Surrogate-model predictions

Formula, Symmetry, System, Functional, Remark, Result
low quartz (silicon(IV) oxide), -, chromium–vacancy defect pair (Crᵢ–V_{O}), estimated HSE06, -, E_bind (positive if bound) for (V_{O}-Crᵢ)[+2] formed from V_{O}[0] + Crᵢ[+2] 1.22 eV
zinc-blende ZnS, F4̄3m, nitrogen–arsenic defect pair (NS–AsZn), ML-predicted HSE06, shallow levels aren't counted, double acceptor level (−1/−2) above E_v 2.85 eV
cubic boron nitride, F4̄3m, fluorine–calcium defect pair (Fᵢ–Ca_{B}), estimated HSE06, shallow levels aren't counted, donor level (+1/0) above E_v 0.58 eV
monoclinic ordered Hf₀.₅Zr₀.₅O₂, Pc, "vacancy–rhenium defect pair (VHf–ReHf), an ordered alloy", ML-HSE06, -, E_bind (positive if bound) for (Re_{Hf}-V_{Hf})[−2] formed from Re_{Hf}[+2] + V_{Hf}[−4] 1.71 eV
orthorhombic hafnium(IV) oxide, Pca2₁, silicon–boron defect pair (SiHf–BHf), ML-predicted HSE06, shallow levels aren't counted, triple donor level (+3/+2) above E_v 0.37 eV
β-gallium sesquioxide, C2/m, nitrogen–aluminum defect pair (NO–AlGa), surrogate HSE06, -, E_bind (positive if bound) for (Al_{Ga}-N_{O})[+3] formed from Al_{Ga}[0] + N_{O}[+3] -0.31 eV
wurtzite gallium mononitride, -, fluorine–titanium defect pair (Fᵢ–Ti_{Ga}), estimated HSE06, -, E_bind (positive if bound) for (Ti_{Ga}-Fᵢ)[+2] formed from Ti_{Ga}[+1] + Fᵢ[+1] -0.01 eV
3C-SiC, F-43m, Ba on Si's site next to interstitial Fe, surrogate HSE06, shallow levels aren't counted, donor level (+1/0) above E_v 0.98 eV
fluorite-type calcium difluoride, Fm3̄m, "migration of the Mo_{Ca}–V_{Ca} pair, charge state +2", estimated r2SCAN, -, migration barrier 3.11 eV
zinc-blende Si₀.₅Ge₀.₅, -, "fluorine–chromium defect pair (Fᵢ–Crᵢ), an ordered alloy", ML-predicted HSE06, -, E_bind (positive if bound) for neutral pair from neutral constituents 1.55 eV
monoclinic zirconium(IV) oxide, P2₁/c, cadmium–calcium defect pair (CdZr–CaZr), surrogate HSE06, -, E_bind (positive if bound) for (Ca_{Zr}-Cd_{Zr})[0] formed from Ca_{Zr}[0] + Cd_{Zr}[0] 0.9 eV
bixbyite diindium trioxide, Ia3̄, "Alᵢ diffusion, charge state +1", ML-predicted r2SCAN, -, migration barrier 1.55 eV
tetragonal germanium(IV) oxide, -, nitrogen–titanium defect pair (Nᵢ–Ti_{Ge}), ML-HSE06, -, E_bind (positive if bound) for (Ti_{Ge}-Nᵢ)[+2] formed from Ti_{Ge}[0] + Nᵢ[+2] 0.28 eV
cubic carbon, Fd3̄m, antimony–platinum defect pair (SbC–PtC), estimated HSE06, shallow levels aren't counted, donor level (+1/0) below E_c 3.62 eV
ZnSe, F-43m, "Ru migration by the interstitial mechanism, zinc-blende, charge +2", surrogate r2SCAN, -, migration barrier 1 eV
zinc-blende indium monophosphide, -, oxygen–vacancy defect pair (Oᵢ–V_{P}), ML-HSE06, shallow levels aren't counted, transition level (+1/−1) above E_v 1.17 eV